Predictions of a model fitted to DFT for materials that may not exist (not calculations)

We ran ML-r²SCAN on the Ba-Au-Sn compound BaAu<sub>2</sub>Sn (space group I-4m2) and found that its D(E<sub>F</sub>) with spin-orbit interaction is 0.37 per eV per atom.